ML estimates for possibly hypothetical materials (not simulated directly).

| formula | symmetry | system | method | result |
|---|---|---|---|---|
| As2SiSn | Cmme | temperature: 300 | ML-r²SCAN+D4 | mean lattice thermal conductivity with one isotope of each element at 300 K by the Boltzmann equation in r2SCAN 9.3 W/(m K) |
| BeGe2In4P10Zn2 | Pbcm | evaluated at temperature T = 300 K | ML-DFT-r2SCAN | isotopically pure lattice thermal conductivity 7.0 W/(m K) |
| C2Cr3GdLi15MnO18 | I-4 | evaluated at temperature T = 300 K | ML-r²SCAN+U | isotopically pure lattice thermal conductivity 4.0 W/(m K) |
| CoHfS3 | P42 | temperature: 300 | ML-r²SCAN+rVV10 | mean lattice thermal conductivity with one isotope of each element at 300 K by the Boltzmann equation in r2SCAN 4.3 W/(m K) |
| Ce2Pb2S7 | P-1 | evaluated at temperature T = 300 K | ML-r²SCAN+U | isotopically pure lattice thermal conductivity 0.72 W/(m K) |
| F2Zn | Cmc21 | temperature: 300 | ML-r²SCAN+rVV10 | mean lattice thermal conductivity with one isotope of each element at 300 K by the Boltzmann equation in r2SCAN 4.3 W/(m K) |
| CoIO4 | I41/a | evaluated at temperature T = 300 K | ML-DFT-r2SCAN | isotopically pure lattice thermal conductivity 2.35 W/(m K) |
| BaRaNi2IF7 | P-1 | at 300 K | ML-r²SCAN+U | isotopically pure lattice thermal conductivity 1.21 W/(m K) |
| K2CdTe2 | Ibam | at 300 K | ML-DFT-r2SCAN | isotopically pure lattice thermal conductivity 0.74 W/(m K) |
| Ge4O3S | C2/m | temperature: 300 | ML-r²SCAN+rVV10 | mean lattice thermal conductivity with one isotope of each element at 300 K by the Boltzmann equation in r2SCAN 4.5 W/(m K) |
| P4S6 | P21/c | evaluated at temperature T = 300 K | ML-r²SCAN+rVV10 | isotopically pure lattice thermal conductivity 4.4 W/(m K) |
| In6S6Se8SiW2 | P21/c | temperature: 300 | ML-DFT-r2SCAN | mean lattice thermal conductivity with one isotope of each element at 300 K by the Boltzmann equation in r2SCAN 2.33 W/(m K) |
| Sr4NbIrRh2O16 | P-1 | at 300 K | ML-DFT-r2SCAN | isotopically pure lattice thermal conductivity 2.81 W/(m K) |
| O4Si3 | Pnma | evaluated at temperature T = 300 K | ML-DFT-r2SCAN | isotopically pure lattice thermal conductivity 15.9 W/(m K) |
| GeHgNa2S3Se | Cm | - | ML-DFT-r2SCAN | mean lattice thermal conductivity with one isotope of each element at 300 K by the Boltzmann equation in r2SCAN 0.61 W/(m K) |
| FeO12Pa4Sr3 | P3m1 | evaluated at temperature T = 300 K | ML-r²SCAN+U | isotopically pure lattice thermal conductivity 2.67 W/(m K) |
| NaRh5O8 | F-43m | - | ML-DFT-r2SCAN | mean lattice thermal conductivity with one isotope of each element at 300 K by the Boltzmann equation in r2SCAN 13.6 W/(m K) |
| Ac2TeO6 | P-42m | at 300 K | ML-DFT-r2SCAN | isotopically pure lattice thermal conductivity 4.3 W/(m K) |
| BiNbO6Sr2 | Pn-3 | - | ML-r²SCAN+rVV10 | mean lattice thermal conductivity with one isotope of each element at 300 K by the Boltzmann equation in r2SCAN 1.59 W/(m K) |
| RaZn3O4 | P2/c | at 300 K | ML-DFT-r2SCAN | isotopically pure lattice thermal conductivity 2.09 W/(m K) |
| Ge2Na4PbTe6 | C2 | temperature: 300 | ML-r²SCAN+rVV10 | mean lattice thermal conductivity with one isotope of each element at 300 K by the Boltzmann equation in r2SCAN 0.49 W/(m K) |
| As16Be8Sn7Ta | I-4 | evaluated at temperature T = 300 K | ML-r²SCAN+rVV10 | isotopically pure lattice thermal conductivity 14.7 W/(m K) |
| Cu3F24NbNi2 | P21/c | evaluated at temperature T = 300 K | ML-r²SCAN+rVV10 | isotopically pure lattice thermal conductivity 1.95 W/(m K) |
| Br2NbSe2 | P-1 | - | ML-r²SCAN+rVV10 | mean lattice thermal conductivity with one isotope of each element at 300 K by the Boltzmann equation in r2SCAN 3.7 W/(m K) |
| Ga2O9Rh4 | P-3c1 | temperature: 300 | ML-DFT-r2SCAN | mean lattice thermal conductivity with one isotope of each element at 300 K by the Boltzmann equation in r2SCAN 22.9 W/(m K) |
| S4SiSn2 | P21 | - | ML-r²SCAN+rVV10 | mean lattice thermal conductivity with one isotope of each element at 300 K by the Boltzmann equation in r2SCAN 0.84 W/(m K) |
| Bi2O2Se | P63/mmc | temperature: 300 | ML-r²SCAN+rVV10 | mean lattice thermal conductivity with one isotope of each element at 300 K by the Boltzmann equation in r2SCAN 2.45 W/(m K) |
| AgF6MgRh | C2/c | evaluated at temperature T = 300 K | ML-r²SCAN+U | isotopically pure lattice thermal conductivity 1.62 W/(m K) |
| AcTe2 | C2/m | temperature: 300 | ML-DFT-r2SCAN | mean lattice thermal conductivity with one isotope of each element at 300 K by the Boltzmann equation in r2SCAN 2.04 W/(m K) |
| Ca2S16Si7 | P-4b2 | evaluated at temperature T = 300 K | ML-DFT-r2SCAN | isotopically pure lattice thermal conductivity 0.79 W/(m K) |
| O4PdS | Pnma | evaluated at temperature T = 300 K | ML-DFT-r2SCAN | isotopically pure lattice thermal conductivity 5.4 W/(m K) |
| Ca3CoHfO6 | R-3c | evaluated at temperature T = 300 K | ML-r²SCAN+U | isotopically pure lattice thermal conductivity 2.59 W/(m K) |